Approximate values: calculated results with some random noise added.

For the electron barrier of the VPd2/ZnO(10-10) interface (remark: this method failed its lab check), approximate r2SCAN with HSE06 band edges yields about 0.02 eV.
As for the a-GaTaO4/GaN heterojunction (remark: a learned potential made the glass; this method failed a lab check: barrier for electrons), the electron barrier with approximate r2SCAN with hybrid band edges comes out at about 2.03 eV.
[approximate r2SCAN with hybrid band edges] The electron barrier for the a-TaO1.82N0.45/InP heterojunction (remark: a learned potential made the glass; this method failed its lab check) is 1.63 eV.
[approximate r2SCAN with HSE06 band edges] The electron barrier for CuAl on ZnO(000-1) (remark: this method failed its lab check) is about 0.01 eV.
The approximate r2SCAN+rVV10 with HSE06 band edges functional places the electron barrier for a RuO2(110) contact on La2SiO5(010) (remark: this method failed a lab check: a barrier's change between two metals on one substrate) at 4.2 eV.
At the approximate r2SCAN+rVV10 with HSE06 band edges level, the electron barrier for a HgIn(01-12) contact on K2PtCl6(100) (remark: this method failed a lab check: a barrier's change between two metals on one substrate) is 0.77 eV.
Entry for a TiGe2(001) contact on CsAu(110) (remark: this method failed a lab check: a barrier's change between two metals on one substrate): approximate r2SCAN+rVV10 with HSE06 band edges electron barrier = -0.3 eV.
What does approximate r2SCAN with hybrid band edges give for the electron barrier of amorphous B0.9Sc0.1O1.29N0.14 on 4H-SiC (remark: a learned potential made the glass; this method failed a lab check: barrier for electrons)? 3.3 eV.
According to approximate r2SCAN with HSE06 band edges, the electron barrier for Sc3In on GaP(001) (remark: this method failed its lab check) equals about 0.6 eV.
Result for a CuMnAs(100) contact on Ba3Nb2O8(01-12) (remark: this method failed a lab check: a barrier's change between two metals on one substrate), approximate r2SCAN+rVV10 with HSE06 band edges level, electron barrier: about 1.31 eV.
[approximate r2SCAN+rVV10 with HSE06 band edges] The electron barrier for a Hf2Ge(112) contact on Ta2O5(100) (remark: this method failed a lab check: a barrier's change between two metals on one substrate) is 0.79 eV.
We report the approximate r2SCAN+rVV10 with HSE06 band edges electron barrier for the Mg-terminated KMgF3(001)/Zn(0001) interface as about 4.7 eV.
Within approximate r2SCAN+rVV10 with HSE06 band edges, the electron barrier for a Nb3Sn(100) contact on Ca3WO6(010) (remark: this method failed a lab check: a barrier's change between two metals on one substrate) comes to 0.22 eV.
For a system consisting of the Al2SiO5(001)/Co(0001) interface, the approximate r2SCAN+rVV10 with HSE06 band edges electron barrier is 3.68 eV.
The table lists the approximate r2SCAN with HSE06 band edges electron barrier for the V/ZnO(0001) interface (remark: this method failed its lab check) as -0.5 eV.
